Machine-learning estimates, not calculations

orthorhombic Ni3B(010)/D0a Cu3Al(021) stack / ML-r2SCAN+rVV10 / separation work 4.7 J m⁻²
hexagonal Ti(0001)/B2 NdZn(111) stack / ML-r2SCAN+rVV10 / separation work 3 J m⁻²
P-3m1 TiTe2(0001) on R-3m CuInO2(01-12) / ML-r2SCAN+rVV10 (remark: this method failed a lab check: work of separation) / separation work 0.5 J m⁻²
Im-3m Fe(110) on P2/c YTaO4(010) / ML-r2SCAN+rVV10 (remark: this method failed a lab check: work of separation) / separation work 1.1 J m⁻²
hexagonal BN(0001)/hexagonal Na3As(10-10) stack / ML-r2SCAN+rVV10 / separation work 0.2 J m⁻²
hexagonal Dy(10-11)/tetragonal GeO2(110) stack / ML-r2SCAN+rVV10 (remark: this method failed a lab check: work of separation) / separation work 3.6 J m⁻²
hexagonal Ru(0001)/rhombohedral Bi(0001) stack / ML-r2SCAN+rVV10 / separation work 1.5 J m⁻²
cubic ScS(100)/orthorhombic CuSe2(010) stack / ML-r2SCAN+rVV10 / separation work 1.4 J m⁻²
cubic ZrRh3(111)/face-centered cubic Au(111) stack / ML-r2SCAN+rVV10 / separation work 3.6 J m⁻²
TiSi2(111) (Fddd)/tetragonal Hf3Si2(111) stack / ML-r2SCAN+rVV10 / separation work 3.3 J m⁻²
tetragonal MoSi2(110)/rhombohedral RbTmS2(0001) stack / ML-r2SCAN+rVV10 (remark: this method failed a lab check: work of separation) / separation work 0.3 J m⁻²
tetragonal LaCuOS(101)/monoclinic ZrS3(001) stack / ML-r2SCAN+rVV10 / separation work 0.6 J m⁻²
fcc Cu(110)/B2 NdZn(110) stack / ML-r2SCAN+rVV10 / separation work 2.8 J m⁻²
Na(110) on InTaO4(010) (wolframite structure) / ML-r2SCAN+rVV10 (remark: this method failed a lab check: a work of adhesion's change between two substrates) / ideal work of separation (W_sep) 1.6 J m⁻²
face-centered cubic Al(100)/orthorhombic PtGe(101) stack / ML-r2SCAN+rVV10 / separation work 2.6 J m⁻²
interface between Ca(001) and spinel-type ZnGa2O4(001) / ML-r2SCAN+rVV10 (remark: this method failed a lab check: a work of adhesion's change between two substrates) / ideal work of separation (W_sep) 1.8 J m⁻²